Properties predicted by machine learning for materials that may not exist (not simulated directly).

Calculations on melt-quenched amorphous 69.4HfO2–17.6La2O3–8.2SiO2–4.7BaO (mol%) with ML-r2SCAN+rVV10 (remark: a learned potential made the glass) yield a density of 7.71 g/cm³. Calculations on a-AlO1.29N0.14/InGaSb2 with ML-r2SCAN with hybrid band edges (remark: a learned potential made the glass; this method failed a lab check) yield a conduction band step from InGaSb2 to Al1O1.29N0.14 of 2.90 eV.